Estimates, from a fitted model

For each compound: ML-estimated highest Raman-active frequency [THz]; ML-estimated characteristic Debye temperature [K]; ML-estimated shear modulus [GPa]; ML-estimated polycrystalline bulk modulus [GPa]; ML-estimated formation enthalpy [eV/atom]
Co3Ge2S2 12 409 69 120 -0.38
Na4TiAs2F18 23 275 12.1 21 -2.77
AlTe 12 199 15.0 28 -0.52
Sr2Fe0.05Ni0.95Te0.91O6 23 392 51 140 -2.28
Mg9Si3N2 13 599 60 72 -0.43
CsAsW2O9 33 285 32.8 56 -2.07
AsSi12 16 547 59 90 -0.06
Imma Na2ZnCoF7 18 384 27.0 59 -2.63